Output of a DFT surrogate:

compound, space group, system, theory, migration energy ΔE_m [eV]
ClNd3O8Si2, C2/c, "Cl vacancy diffusion, ion charge: -1, path: the easiest", ML-HSE06 on a learned potential's paths, 0.8
RaHfO3 (radium hafnium oxide), Pnma, "O vacancy diffusion, ion charge: -2, path: the easiest", ML-r2SCAN on a learned potential's paths, 0.6
GeS5Sr4, I4, "Sr vacancy diffusion, ion charge: 2, path: the easiest", ML-r2SCAN+rVV10 on a learned potential's paths, 1.3
La2O13Te2W2, P-1, "Te vacancy diffusion, ion charge: 2, path: the easiest", ML-r2SCAN on a learned potential's paths, 1.7
C10H12N2O3S, P-1, "O vacancy diffusion, ion charge: -2, path: the easiest", ML-r2SCAN on a learned potential's paths, 1.0
GeMgN2, Pna21, "Mg vacancy diffusion, ion charge: 2, path: the easiest", ML-r2SCAN on a learned potential's paths, 0.8
CdAs2 (cadmium arsenide), P21/c, "Cd hopping between interstitial positions, path: the easiest", ML-r2SCAN on a learned potential's paths, 0.4
La2Cu3AgSn4, P-4m2, "Sn migration by the vacancy mechanism, path: the easiest", ML-r2SCAN on a learned potential's paths, 0.8
SnO2 (tin oxide), P42/mnm, "O vacancy diffusion, path: the easiest", ML-r2SCAN on a learned potential's paths, 1.4
grossite (Al4CaO7), -, "Ca hopping between interstitial positions, ion charge: 2, path: the easiest", ML-HSE06 on a learned potential's paths, 1.1
Zr10Ti4Zn6CuIr, I-4m2, "Ir migration by the interstitial mechanism, path: the easiest", ML-r2SCAN on a learned potential's paths, 1.1
NaHgReO4, C2, "Re migration by the vacancy mechanism, charge: 2, path: the easiest", ML-HSE06 on a learned potential's paths, 1.9
Rb2AuMnO6, C2/m, "O migration by the vacancy mechanism, charge: -2, path: the easiest", ML-HSE06 on a learned potential's paths, 1.0
Ga2S3 (gallium sulfide), R-3m, "S vacancy diffusion, ion charge: -2, path: the easiest", ML-HSE06 on a learned potential's paths, 0.9
Ra5S4Te6, C222, "Ra vacancy diffusion, ion charge: 2, path: the easiest", ML-r2SCAN+rVV10 on a learned potential's paths, 0.9
ZnSb2, P21/c, "Zn migration by the vacancy mechanism, charge: 2, path: the easiest", ML-HSE06 on a learned potential's paths, 1.2
Gd2Co17, R-3m, "Co migration by the vacancy mechanism, path: the easiest", ML-r2SCAN on a learned potential's paths, 0.9
C2SiTi3 MAX phase, -, "Ti vacancy diffusion, path: the easiest", ML-r2SCAN on a learned potential's paths, 3.3
Pb4Te3 (lead telluride), Cmme, "Te hopping between interstitial positions, path: the easiest", ML-r2SCAN+rVV10 on a learned potential's paths, 0.4
intermetallic Y3LiIr2, P63/mmc, "Li hopping between interstitial positions, path: the easiest", ML-r2SCAN on a learned potential's paths, 0.3
B5CP5Si, P3m1, "Si vacancy diffusion, path: the easiest", ML-r2SCAN on a learned potential's paths, 3.1
Mn2W3O8 (manganese tungsten oxide), P63mc, "W vacancy diffusion, ion charge: 2, path: the easiest", ML-r2SCAN+U on a learned potential's paths, 2.2
NiZrWO6 (nickel zirconium tungsten oxide), P-31c, "Ni vacancy diffusion, ion charge: 2, path: the easiest", ML-HSE06 on a learned potential's paths, 2.2
TiC (titanium carbide), Fm-3m, "C vacancy diffusion, path: the easiest", ML-r2SCAN on a learned potential's paths, 4.4